| compound | method | remark | work of separation [J/m²] |
|---|---|---|---|
| tetragonal K2PtCl4(100)/rhombohedral NaBiO3(0001) interface | ML-r²SCAN+rVV10 | this method failed a lab check | 0.39 |
| monoclinic BiSe2(100)/cubic antiperovskite K3AuO(110) interface | ML-r²SCAN+rVV10 | this method failed a lab check | 0.76 |
| tetragonal AgAuF4(100)/α-B6O(0001) interface | ML-r²SCAN+rVV10 | this method failed a lab check | 4.03 |
| orthorhombic La4O4Se3(010)/MAX-phase Zr2InN(10-10) interface, lattice match 3 | ML-r²SCAN+rVV10 | this method failed a lab check | 1.26 |
| Fm-3m Au(111) on P21/c As2S3(010) | ML-r²SCAN+rVV10 | this method failed a lab check | 0.54 |
| β-PbF2(111)/cubic AlP(111)A interface, lattice match 2 | ML-r²SCAN+rVV10 | this method failed a lab check | 1.63 |
| hexagonal MnSb(10-10)/monoclinic BiVO4(010) interface | ML-r²SCAN+rVV10 | this method failed a lab check | 0.57 |
| monoclinic Pt3Si(10-1)/monoclinic HfZrO4(001) [ferroelectric hafnia (100)] interface | ML-r²SCAN+rVV10 | this method failed a lab check | 1.46 |
| monoclinic As2S3(010)/cubic CdF2(110) interface | ML-r²SCAN+rVV10 | this method failed a lab check | 0.44 |
| bcc Li(100)/zinc-blende ZnTe(110) interface | ML-r²SCAN+rVV10 | this method failed a lab check | 1.20 |
| monoclinic TiS3(10-1)/tetragonal NdOBr(001) interface | ML-r²SCAN+rVV10 | this method failed a lab check | 0.24 |
| cubic CoSi(110)/emplectite BiCuS2(100) interface | ML-r²SCAN+rVV10 | this method failed a lab check | 1.23 |
| cubic Rb3AuO(100)/orthorhombic Sr3Sn2O7(100) interface | ML-r²SCAN+rVV10 | this method failed a lab check | 0.77 |
| R32 Ni3S2(10-11) on R-3c RhF3(0001) | ML-r²SCAN+rVV10 | this method failed a lab check | 1.83 |
| R-3m NaHF2(01-12) on Pnma CaTiO3(010), fit 4 | ML-r²SCAN+rVV10 | this method failed a lab check | 0.96 |
| I4/mmm Pt2Si(101) on P42/nmc HfO2(001), fit 2 | ML-r²SCAN+rVV10 | this method failed a lab check | 0.78 |